Surrogate-model predictions

crystal	case	functional	remark	transition level above valence band (+3/+2) [eV]
polar orthorhombic HfO2	complex of In substituting for Hf and a N interstitial	ML-predicted HSE06	shallow levels aren't counted	0.69